Rough figures, taken from calculations and perturbed at random

{"formula": "cubic GaAs", "case": "B at a Ga site next to a Ga vacancy", "xc": "approximate HSE06", "remark": "B_Ga–v_Ga can rearrange into a lower defect", "position of the -2/-3 level above the VBM [eV]": 1.03}
{"formula": "α-Al2O3", "sg": "R-3c", "case": "N_O-V_Al complex", "xc": "approximate HSE06", "remark": "N_O–v_Al(+2) can rearrange into a lower defect; N_O–v_Al can rearrange into a lower defect", "+4/+2 level relative to the VBM [eV]": 0.82}
{"formula": "HfO2", "sg": "Pca21", "case": "nearest-neighbor pair of an O vacancy and substitutional La on the Hf sublattice", "xc": "approximate HSE06", "position of the 0/-1 level above the VBM [eV]": 4.37}
{"formula": "silicon", "case": "S_Si substitutional defect in the first coordination shell of Pt substituting for Si", "xc": "approximate HSE06", "thermodynamic +1/0 level above the valence band [eV]": 0.71}
{"formula": "InGaZnO4", "sg": "P2/m", "case": "substitutional nitrogen on the oxygen sublattice next to a vacancy on the oxygen site, an ordered alloy", "xc": "approximate HSE06", "transition level above valence band (+1/-1) [eV]": 2.39}
{"formula": "rhombohedral LaAlO3", "sg": "R-3c", "case": "nearest-neighbor pair of nitrogen at an oxygen site and substitutional fluorine on the oxygen sublattice", "xc": "approximate HSE06", "+1/0 level relative to the VBM [eV]": 1.73}
{"formula": "diamond", "case": "Mg substituting for C paired with a missing C atom", "xc": "approximate HSE06", "(0/-1) level measured from the valence band maximum [eV]": 2}
{"formula": "wurtzite AlN", "sg": "P63mc", "case": "nearest-neighbor pair of Ti on the Al site and a S_N substitution", "xc": "approximate HSE06", "transition level above valence band (+1/0) [eV]": 3.96}